# Machine-learning estimates for possibly hypothetical materials (not simulated directly)

PdSn/gallium nitride (000-1) interface | ML-DFT (r2SCAN) | interface energy 1.69 J/m²
La$_{2}$Ni$_{3}$/O-terminated diamond (111) interface | ML-DFT (r2SCAN) | interface energy -5.26 J/m²
TiIr/gallium antimonide (001) interface | ML-DFT (r2SCAN) | interface energy 0.80 J/m²
ditantalum silicide/SiGe (110) interface | ML-DFT (r2SCAN) | interface energy 1.43 J/m²
PdBi$_{2}$/germanium (001) interface | ML-DFT (r2SCAN) | interface energy 0.64 J/m²
dinickel germanide/AlGaN$_{2}$ (10-10) interface | ML-DFT (r2SCAN) | interface energy 1.93 J/m²
iron/cadmium telluride (001) interface | ML-DFT (r2SCAN) | interface energy 3.17 J/m²
Ni4B3 on InGaP2(110) | ML-DFT (r2SCAN) | interface energy 1.08 J/m²
TiNi2Ga on diamond(001) | ML-DFT (r2SCAN) | interface energy 3.76 J/m²
WIr$_{3}$/3C-SiC (110) interface | ML-DFT (r2SCAN) | interface energy 2.22 J/m²
nickel diantimonide/gallium antimonide (110) interface | ML-DFT (r2SCAN) | interface energy 0.72 J/m²
niobium dihydride/AlGaN$_{2}$ (10-10) interface | ML-DFT (r2SCAN) | interface energy 1.24 J/m²
Sr$_{5}$Si$_{3}$/zinc oxide (0001) interface | ML-DFT (r2SCAN) | interface energy -1.98 J/m²
indium/aluminum antimonide (110) interface | ML-DFT (r2SCAN) | interface energy 0.30 J/m²
Ti2Cu3 on CdS(0001) | ML-DFT (r2SCAN) | interface energy -0.99 J/m²
trivanadium silicide/SiGe (110) interface | ML-DFT (r2SCAN) | interface energy 0.96 J/m²
Ti$_{3}$Pd$_{5}$/germanium (001) interface | ML-DFT (r2SCAN) | interface energy 0.26 J/m²
calcium/β-Ga$_{2}$O$_{3}$ (100) interface | ML-DFT (r2SCAN) | interface energy -6.12 J/m²
TiRe/silicon (110) interface, with S segregated at the interface | ML-DFT (r2SCAN) | interface energy -0.03 J/m²
RuGa/zinc telluride (001) interface | ML-DFT (r2SCAN) | interface energy 0.87 J/m²
TiIr$_{3}$/AlGaSb$_{2}$ (110) interface | ML-DFT (r2SCAN) | interface energy 0.66 J/m²
Ti$_{2}$AlC/cadmium sulfide (10-10) interface | ML-DFT (r2SCAN) | interface energy -1.14 J/m²
LaZn/AlGaN$_{2}$ (000-1) interface | ML-DFT (r2SCAN) | interface energy 0.10 J/m²
rhenium trioxide/cadmium selenide (10-10) interface | ML-DFT (r2SCAN) | interface energy 0.10 J/m²